Machine-learning estimates for known or invented materials

Calculations on a BiPO4(0001)/LaCuO2(01-12) stack with ML-r2SCAN+rVV10 (remark: this method failed a lab check) yield a work of separation of 1.1 J/m². With ML-r2SCAN+rVV10, we obtain for a RhF3(01-12)/CaCN2(01-12) stack (remark: this method failed a lab check) a work of separation of 1.4 J/m². With ML-r2SCAN+rVV10, we obtain for a HoMg(100)/Ba2Nb5O9(001) stack (remark: this method failed a lab check) a work of separation of 2.5 J/m². Calculations on a LiO(10-10)/Sb2TeSe2(0001) stack with ML-r2SCAN+rVV10 (remark: this method failed a lab check) yield a work of separation of 0.2 J/m². Calculations on a Ti5Si4(100)/ScAl3C3(10-10) stack with ML-r2SCAN+rVV10 (remark: this method failed a lab check) yield a work of separation of 2.6 J/m². Calculations on a Ba3P4(010)/hexagonal BN(0001) stack with ML-r2SCAN+rVV10 (remark: this method failed a lab check) yield a work of separation of 0.3 J/m². With ML-r2SCAN+rVV10, we obtain for a NiSi2(111)/Ti3AlC2(0001) stack (remark: this method failed a lab check) a work of separation of 4.0 J/m². With ML-r2SCAN+rVV10, we obtain for C2/m Nb2Se(001) on P2/c YTaO4(001) (remark: this method failed a lab check) a work of separation of 0.9 J/m².